Surrogate-model predictions

We ran estimated HSE06 on N_i in charge state 0 in GaP (zinc-blende) and found that its migration barrier is 1.39 eV. We ran estimated r2SCAN on the +3 state of the Cl_O–V_O complex in Y3Al5O12 (garnet) and found that its activation energy for migration is 1.92 eV. We ran ML-HSE06 on a complex of the Cl-on-O substitution and In on the Al sublattice at nearest-neighbour separation in alpha-Al2O3 (remark: shallow levels aren't counted) and found that its transition level above valence band (+1/-1) is 6.93 eV. We ran ML-estimated HSE06 on an extra, interstitial N atom beside a C atom at an interstitial site in zinc-blende GaAs and found that its binding energy (positive if they attract) (between neutral defects) is 1.87 eV. When the Sn-on-W substitution and the C_i defect side by side in 2H-WSe2 (P63/mmc) is calculated with ML-predicted HSE06, the energy lowering upon pairing, Sn_W(-2) + C_i(+1) → Sn_W–C_i(-1) is 1.25 eV. When S on O's site next to Sn on Zr's site in monoclinic ZrO2 is calculated with ML-estimated HSE06, the complex binding energy with E_F at the host's own trapped hole's level is 0.16 eV. We ran surrogate HSE06 on Hf on W's site next to Si on W's site in 2H-WS2 (P63/mmc) (remark: shallow levels aren't counted) and found that its transition level above valence band (0/-1) is 0.08 eV. When As in place of one Ga atom next to P at a N site in wurtzite GaN (P63mc) is calculated with ML-predicted HSE06 (remark: shallow levels aren't counted), the (+2/0) level measured from the valence band maximum is 2.35 eV. When vacancy-assisted Hf on B sites (with V_B) [-2] in BAs (F-43m) (zinc-blende) is calculated with ML-predicted r2SCAN, the hopping barrier for long-range diffusion is 3.83 eV. When S_int with charge 0 in HfSiO4 (I41/amd) (zircon-type) is calculated with ML-r2SCAN, the activation energy for migration is 0.5 eV. When F on N's site next to Se on N's site in orthorhombic Si2N2O is calculated with ML-HSE06, the binding energy for F_N(0) + Se_N(-1) → F_N–Se_N(-1) is 1.63 eV. When the nearest-neighbour pair of an extra Na atom between lattice sites and a single H interstitial in α-quartz SiO2 is calculated with ML-predicted HSE06, the pair binding energy (H_i(-1) + Na_i(+1) → H_i–Na_i(0)) is 1.76 eV.